Estimates for ideal, clean interfaces

crystal & functional & remark & interfacial work of separation [J/m2] \\
\hline
HfB12(100)/Nb5Si3(100) & ML-r2SCAN+rVV10 & - & 5 \\
NdCd(110)/ThP(100) & ML-r2SCAN+rVV10 & - & 1.53 \\
MgO2H2(0001)/Cs2GeF6(111) & ML-r2SCAN+rVV10 & - & 0.31 \\
V(110) on FeB-type HfSi(210) & ML-r2SCAN+rVV10 & this method has passed no lab check, and failed one on pairs that react & 4.26 \\
NiSi2(110)/MgPd(110) & ML-r2SCAN+rVV10 & - & 2.58 \\
KAlF4(102)/CdSnAs2(101) & ML-r2SCAN+rVV10 & - & 0.27 \\
Cu3Ge(001)/HfTe2(0001) & ML-r2SCAN+rVV10 & - & 0.76 \\
I4/mmm SrO2(001) on P-3m1 Ge2As2Te5(0001) & ML-r2SCAN+rVV10 & - & 0.32 \\
Zr2InN(0001)/orthorhombic CaSnO3(100) & ML-r2SCAN+rVV10 & this method failed a lab check: work of separation & 4.29 \\
Th2N2Te(101)/KTbS2(0001) & ML-r2SCAN+rVV10 & - & 0.95 \\
CsCl(110)/Sb2Se3(100) & ML-r2SCAN+rVV10 & - & 0.23 \\
TiW(110) [bcc (110)]/As2Se3(010) & ML-r2SCAN+rVV10 & this method failed a lab check: work of separation & 2.66 \\